Estimates, from a fitted model

# ML-estimated static dielectric constant ε(0); ML-estimated thermal conductivity [W/m·K]; ML-estimated modulus of compression [gigapascals]
barium europium niobium oxide (Ba2Eu3Nb4O15) 37.7 1.7 118
FeLa2O6Sn 19.6 2.8 154
Ba2P2SO9 8.3 2.1 59
potassium yttrium niobium oxide (KYNb2O7) 46.4 1.4 89
LiCl0.99I0.01 12.1 3.1 33.5
NdTeI3 11.3 0.51 18.6
barium lanthanum samarium telluride (BaLa0.5Sm1.5Te4) 16.1 0.77 38.7
barium europium tantalum oxide (Ba2EuTaO6) 36.1 3.1 132
KTa0.7Zn0.001O3.299 9.0 1.7 35.9
RbEuH6C3O8 5.4 1.8 26.8
scandium tantalum cadmium oxide (ScTaCd2O6) 30.0 3.1 166
hafnium titanium sulfide (Hf0.6Ti0.4S2) 62 4.2 39.4
TaAl2S4Se2Au2 13.6 1.2 40.8
zinc barium fluoride (Zn0.8Ba0.2F2) 9.4 1.8 74
Ca2MnSi2O7 10.4 2.3 100
Al2Zn2SiO7 7.7 4.0 133
erbium zirconium vanadium oxide (ErZrVO6) 17.0 3.5 142
rhombohedral Sr3SbHO6 [R-3c] 14.6 1.5 88
monoclinic strontium samarium iridium oxide (Sr2SmIrO6) [C2/m] 17.9 2.2 150
Er2ZnSO3 13.3 3.9 123
Er2CN2O2 10.5 5.5 133
calcium hafnium sulfide (Ca2HfS4) 16.6 2.1 59
Sb2Te2.2O0.8 140 0.8 36.3
calcium strontium manganese oxide (Ca0.6Sr0.4MnO3) 36.9 2.5 171
Tl2TeO4 14.9 1.1 31.7
ytterbium(III) hydride (YbH3) 13.6 5.2 56
Ca3LaSb3O12 14.9 2.2 149
cesium titanium terbium oxide (CsTi2TbO6) 121 1.6 119
BiRhO3 [Pnma] 30.8 3.8 168
tetragonal TeAgMoIrO8 [I41/a] 12.4 1.4 82
DyIH2O2 10.5 1.6 43.1
monoclinic Sr4NdB3O10 [Cm] 11.0 1.4 86